Ti$_2$Mn$_2$CoAu (P4$_1$22, #91) by ML-GGA-PBEsol → shear modulus 80 GPa
RuAl2Sn (Cmcm) by ML-r²SCAN → predicted band gap 0.0 eV
Th2Mg3Ga4Si6Pt2 (I4/mmm) by ML-r²SCAN → phonon-limited resistivity at 300 K 42 μΩ cm
I4/mmm BaO$_2$(001) deposited on I4$_1$/amd LuPO$_4$(100) by ML-r2SCAN+rVV10 (remark: this method failed a lab check) → work of separation 0.7 J/m²
amorphous Ta19Sn3Se47Si31 by ML-r2SCAN with HSE06's shift (remark: a learned potential made the glass; this method failed a lab check) → predicted Tauc gap 1.8 eV
(1 1 4)-oriented Ca$_3$In$_3$Ga$_8$ surface (Immm, #71) by ML-r²SCAN → work function 3.9 eV
CdInPS (R3m), Ni on In's site by ML-HSE (remark: further charges may be stable) → transition level above valence band (0/-1) 0.5 eV
ScTi$_2$Ru$_3$ (P4/mmm, #123) by ML-revTPSS → formation energy -0.7 eV per atom
(0 0 1)-oriented Er$_3$PdSn$_3$ surface (C2/m, #12) by ML-r²SCAN → work function 4.0 eV
(1 1 2)-oriented Sr$_6$Ge$_2$B$_2$O$_{13}$ surface (I4/mcm, #140) by ML-r²SCAN → ionization energy 3.6 eV
β-In0.5Ga1.5O3/β-Al0.75In0.25GaO3 on β-Ga2O3(−201) by an ML model of a dielectric-dependent hybrid + SOC (remark: this method failed a lab check) → electron barrier from the first layer into the second 0.7 eV
Pnma Rb$_2$ZnCl$_4$(011)/Fm$\bar{3}$m CsF(110) heterointerface, lattice match 2 by ML-r2SCAN+rVV10 with HSE06 band edges → valence offset (film less substrate) -0.1 eV
Y$_3$AcAl$_4$O$_{12}$ (I4/mmm, #139) by ML-HSE → predicted band gap 6.0 eV
Ba$_3$Sr$_2$Ti$_5$V$_2$O$_{20}$ (C2, #5) by ML-r²SCAN → electronic permittivity 5.2
(0001)-oriented TlSrIO$_6$ surface (P312, #149) by ML-r²SCAN → ionization energy 5.2 eV
CsAuI$_2$F (I4/mmm, #139) by ML-r2SCAN+rVV10 → electron effective mass 0.18 electron masses
NbO on β-Ga2O3(-201) by ML-r²SCAN → interface energy -2.6 J/m²
MnNbVAgP$_3$O$_{14}$ (P$\bar{1}$, #2) by ML-r2SCAN+U → hole mass 13 m_e
KBaHgCl$_5$ (C2/c, #15) by ML-r2SCAN+rVV10 → formation energy -2.0 eV per atom
interface between RuAl(110) and LiTaO$_3$(11$\bar{2}$0) by ML-r2SCAN+rVV10 (remark: this method failed a lab check) → work of separation 1.6 J/m²
Ir$_{23}$Te$_{17}$ (P1, #1) by ML-r²SCAN → shear modulus 50 GPa
Ga$_{0.875}$Al$_{0.125}$N/Zn$_{0.6875}$Mg$_{0.3125}$O interface on a (0001) GaN substrate by ML-HSE06 + SOC (remark: this method failed a lab check) → hole barrier from the first layer into the second 0.1 eV
amorphous Nb53Bi47 oxide by ML-r2SCAN+rVV10 (remark: a learned potential made the glass) → Young's modulus 59 GPa
Pm$\bar{3}$m CuAu$_3$(111) on a Pm$\bar{3}$m Ca$_3$BiN(110) substrate by ML-r2SCAN+rVV10 with HSE06 band edges (remark: this method failed a lab check) → electron barrier 1.0 eV